Ti4Hg2N (Fd-3m, #227) | ML-GGA-PBEsol | ΔH_f: -0.58 eV atom⁻¹
SrAl2O4 (C2/m), carriers: electrons | ML-HSE06 with spin-orbit coupling where it matters, over all directions | CBM effective mass: 0.44 m_0
Ce3U2SnBr6Cl12 (Pm) | ML-r²SCAN+U | ΔH_f: -2.13 eV atom⁻¹
ZnMoF5 (P21/c, #14) | ML-r²SCAN+U | effective mass of holes: 13.2 m_0
Ca(OH)Br (P63mc), (10-10) surface | ML-r²SCAN+rVV10 | ionization energy: 6.76 eV
silver indium oxide (I41/amd, #141) | ML-r2SCAN meta-GGA | static dielectric constant κ: 12.1
Rh3Zn2As (Cmmm, #65) | ML-r2SCAN meta-GGA | estimated band gap: 0.00 eV
HfMn2Pt9(221) (P4/mmm, #123) | ML-r2SCAN meta-GGA | γ_surf: 2.09 J/m²